Estimates for ideal, clean interfaces

{"formula": "Cd(0001) on a Mo-ended rhombohedral MoB2-type MoB2(0001) substrate", "xc": "surrogate r²SCAN+rVV10", "remark": "this method has passed no lab check, and failed one on pairs that react", "interfacial work of separation [J m-2]": 2.93}
{"formula": "cubic ZrO2(111) with a PrMg(111) overlayer", "xc": "surrogate r²SCAN+rVV10", "remark": "this method failed a lab check: work of separation", "interfacial work of separation [J m-2]": 1.15}
{"formula": "YH2(111) with an Yb(111) overlayer", "xc": "surrogate r²SCAN+rVV10", "interfacial work of separation [J m-2]": 1.52}
{"formula": "K3OI(100) with a BiInO3(110) overlayer", "xc": "surrogate r²SCAN+rVV10", "interfacial work of separation [J m-2]": 1.32}
{"formula": "V2AlC(0001) with a LaCd(110) overlayer", "xc": "surrogate r²SCAN+rVV10", "interfacial work of separation [J m-2]": 2.94}
{"formula": "AgMg(110) on a C49-type ZrSi2(001) substrate", "xc": "surrogate r²SCAN+rVV10", "remark": "this method has passed no lab check, and failed one on pairs that react", "interfacial work of separation [J m-2]": 1.85}
{"formula": "hexagonal NbN(10-10) with an IrSi(011) overlayer", "xc": "surrogate r²SCAN+rVV10", "interfacial work of separation [J m-2]": 2.16}
{"formula": "TaNi2(001) with a CoSi2(111) overlayer", "xc": "surrogate r²SCAN+rVV10", "interfacial work of separation [J m-2]": 4.64}
{"formula": "SiO2(110) (I-42d) with a Pt2Ge(10-10) overlayer", "xc": "surrogate r²SCAN+rVV10", "remark": "this method failed a lab check: work of separation", "interfacial work of separation [J m-2]": 1.51}
{"formula": "ZrSe3(001) with a LaPt2(111) overlayer", "xc": "surrogate r²SCAN+rVV10", "remark": "this method failed a lab check: work of separation", "interfacial work of separation [J m-2]": 1.7}
{"formula": "KLaO2(0001) with a MgAl2C2(0001) overlayer", "xc": "surrogate r²SCAN+rVV10", "interfacial work of separation [J m-2]": 0.17}
{"formula": "Pm-3m ZrRu(110) on I-42d CuInS2(110)", "xc": "surrogate r²SCAN+rVV10", "remark": "this method failed a lab check: work of separation", "interfacial work of separation [J m-2]": 2.45}
{"formula": "Au(001) on a rock salt-type NbN(001) substrate", "xc": "surrogate r²SCAN+rVV10", "remark": "this method has passed no lab check, and failed one on pairs that react", "interfacial work of separation [J m-2]": 1.95}
{"formula": "Ca3SnO(110) with a SmRh(110) overlayer", "xc": "surrogate r²SCAN+rVV10", "remark": "this method failed a lab check: work of separation", "interfacial work of separation [J m-2]": 1.34}
{"formula": "PtO2(110) with a V(110) overlayer", "xc": "surrogate r²SCAN+rVV10", "remark": "this method failed a lab check: work of separation", "interfacial work of separation [J m-2]": 6.03}
{"formula": "P63/mmc Sr(10-10) on Fm-3m LaP(100)", "xc": "surrogate r²SCAN+rVV10", "remark": "this method failed a lab check: work of separation", "interfacial work of separation [J m-2]": 0.94}